Note: every value here is a machine-learned estimate of the named method's result; none was calculated or measured. Some random noise has been added.

The binding energy for neutral defects (isolated defects minus complex) obtained with estimated DFT-HSE06 for Ge on Si's site next to interstitial Ru in diamond cubic Si (Fd-3m) is about 0.58 eV.
Within estimated DFT-HSE06, the capture energy (drop in energy on adding one neutral interstitial to the neutral cluster) for manganese at an interstitial site held at the vacancy-centred As4V cluster in diamond-cubic germanium comes to 2.7 eV.
We consider a substitutional Na dopant neighboring a substitutional Fe dopant in diamond-cubic Ge (Fd-3m), for which the estimated DFT-HSE06 association energy (neutral pair from neutral constituents, positive if bound) is 1.4 eV.
If you need the total binding energy (neutral cluster relative to all its separate neutral parts, positive if bound) for a dopant-vacancy complex of composition Al2SV in diamond-cubic Ge (Fd-3m), estimated DFT-HSE06 gives about 3.41 eV.
